Estimated by a model fitted to DFT

At the surrogate r2SCAN+rVV10 level, the hexagonal LaGa₂(10-11)/orthorhombic Cu₂GeTe₃(010) interface shows a work of separation W_sep of 1.3 J m-2. At the surrogate r2SCAN+rVV10 level, the tetragonal Pd₄Se(001)/tetragonal Rb₂HgO₂(001) interface (remark: this method failed a lab check: work of separation) shows a work of separation W_sep of 0.4 J m-2. At the surrogate r2SCAN+rVV10 level, the hcp Os(0001)/orthorhombic MgTe₂O₅(001) interface (remark: this method failed a lab check: work of separation) shows a work of separation W_sep of 1 J m-2. According to surrogate r2SCAN+rVV10, the tetragonal TaO₂(100)/hexagonal CdSe(0001)A interface (remark: this method failed a lab check: work of separation) has a work of separation W_sep of 1 J m-2. At the surrogate r2SCAN+rVV10 level, the tetragonal Zr₃Te(110)/B2 TiRe(100) interface shows a work of separation W_sep of 5.4 J m-2. At the surrogate r2SCAN+rVV10 level, the trigonal MgBe₂N₂(0001)/hexagonal ZnO(11-20) interface shows a work of separation W_sep of 1.7 J m-2. According to surrogate r2SCAN+rVV10, Pnma PtSi(101) on Cmcm HfGe2(021) has a work of separation W_sep of 2.3 J m-2. According to surrogate r2SCAN+rVV10, P-62m Pd2Si(10-10) on P63/mmc Tc(10-11) has a work of separation W_sep of 4.4 J m-2. According to surrogate r2SCAN+rVV10, the rock-salt SrPo(100)/tetragonal SnO(001) interface has a work of separation W_sep of 0.3 J m-2. According to surrogate r2SCAN+rVV10, the α-MoGe₂(001)/zircon-type GdVO₄(110) interface (remark: this method failed a lab check: work of separation) has a work of separation W_sep of 1.2 J m-2. At the surrogate r2SCAN+rVV10 level, the monoclinic TaON(11-1)/cubic CdTe(100) interface shows a work of separation W_sep of 0.5 J m-2. According to surrogate r2SCAN+rVV10, the scheelite-type HfGeO₄(001)/rhombohedral IrF₃(10-14) interface has a work of separation W_sep of 2 J m-2. According to surrogate r2SCAN+rVV10, the antifluorite Be₂C(111)/rhombohedral CaSnF₆(11-20) interface has a work of separation W_sep of 1 J m-2. According to surrogate r2SCAN+rVV10, Nb-terminated NbB₂(0001) covered by Cu(001) (remark: this method has passed no lab check, and failed one on pairs that react) has a work of separation W_sep of 4.5 J m-2. According to surrogate r2SCAN+rVV10, P4/nmm LaCuOSe(102) on P-62m SrP(10-10) has a work of separation W_sep of 1 J m-2. According to surrogate r2SCAN+rVV10, P42/nmc ZrO2(100) on Immm CsS(101) has a work of separation W_sep of 0.9 J m-2.